Estimates for ideal, clean interfaces

1. beryllium oxide (10-10) (P6_3mc) covered by platinum monogermanide (011) (Pnma): ML-estimated r²SCAN+rVV10 (remark: this method failed a lab check: work of separation) W_sep 0.6 J m⁻²
2. P63/mmc Zr2InN(0001) on P42/mnm SnO2(110): ML-estimated r²SCAN+rVV10 (remark: this method failed a lab check: work of separation) W_sep 5 J m⁻²
3. Pm-3n Mo3Ga(111) on Imma Ca3GeO(110): ML-estimated r²SCAN+rVV10 (remark: this method failed a lab check: work of separation) W_sep 2.1 J m⁻²
4. Pm-3m Ti3AlC(100) on Im-3m Na(110): ML-estimated r²SCAN+rVV10 W_sep 1.1 J m⁻²
5. bismuth oxysulfide (021) (Pnnm) covered by yttrium fluorosulfide (0001) (P6_3/mmc): ML-estimated r²SCAN+rVV10 W_sep 1 J m⁻²
6. Fm-3m LaSb(100) on Im-3m Na(100): ML-estimated r²SCAN+rVV10 W_sep 0.5 J m⁻²
7. ceria(111) (Fm-3m) covered by sodium oxide (111) (Fm-3m): ML-estimated r²SCAN+rVV10 W_sep 0.9 J m⁻²
8. platinum(100) (Fm-3m) covered by NbRu(101) (P4/mmm): ML-estimated r²SCAN+rVV10 W_sep 5.5 J m⁻²
9. zinc oxide (0001)A (P6_3mc) covered by iridium monosilicide (010) (Pnma): ML-estimated r²SCAN+rVV10 (remark: this method failed a lab check: work of separation) W_sep 2.8 J m⁻²
10. rhodium silicide (110) (P2_13) covered by yttrium diboride (10-11) (P6/mmm): ML-estimated r²SCAN+rVV10 W_sep 3 J m⁻²
11. R-3m RbLuO2(0001) on Fm-3m Li2Te(111): ML-estimated r²SCAN+rVV10 W_sep 0.2 J m⁻²
12. cadmium diphosphide (010) (Pna2_1) covered by beryllium oxide (11-20) (P6_3mc): ML-estimated r²SCAN+rVV10 W_sep 0.3 J m⁻²
13. Ce(001) on ZrC(001) (rock salt structure): ML-estimated r²SCAN+rVV10 (remark: this method has passed no lab check, and failed one on pairs that react) W_sep 2.3 J m⁻²
14. copper aluminum diselenide (103) (I-42d) covered by titanium aluminide (001) (P4/mmm): ML-estimated r²SCAN+rVV10 (remark: this method failed a lab check: work of separation) W_sep 2.8 J m⁻²
15. HgCdO2(11-1) (C2/m) covered by niobium disilicide (10-10) (P6_222): ML-estimated r²SCAN+rVV10 (remark: this method failed a lab check: work of separation) W_sep 2.7 J m⁻²
16. F-43m NbFeSb(110) on P4/nmm LaCuOSe(100): ML-estimated r²SCAN+rVV10 W_sep 1.6 J m⁻²
17. P-6m2 ZrTe(11-20) on P42/mnm SnO2(110): ML-estimated r²SCAN+rVV10 (remark: this method failed a lab check: work of separation) W_sep 2.1 J m⁻²
18. titanium diboride (10-12) (P6/mmm) covered by LaMg2(100) (Fd-3m): ML-estimated r²SCAN+rVV10 W_sep 3.6 J m⁻²
19. digallium pentatelluride (100) (I4/m) covered by gallium phosphide (111)A (F-43m): ML-estimated r²SCAN+rVV10 W_sep 1 J m⁻²
20. I4/mmm TiGa3(001) on P4/nmm ZrSiSe(001): ML-estimated r²SCAN+rVV10 W_sep 1.4 J m⁻²
21. P63/m Ti3Se4(10-10) on Pbcn Rh2S3(001): ML-estimated r²SCAN+rVV10 (remark: this method failed a lab check: work of separation) W_sep 1.8 J m⁻²
22. YPt2(111) (Fd-3m) covered by iron monostannide (10-10) (P6/mmm): ML-estimated r²SCAN+rVV10 W_sep 2.8 J m⁻²
23. aluminum(001)/lead tungstate (001) (scheelite structure): ML-estimated r²SCAN+rVV10 (remark: this method failed a lab check: a work of adhesion's change between two substrates) W_sep 0.9 J m⁻²
24. Sb(0001) on Ti2N(110) (anti-rutile structure): ML-estimated r²SCAN+rVV10 (remark: this method has passed no lab check, and failed one on pairs that react) W_sep 2.3 J m⁻²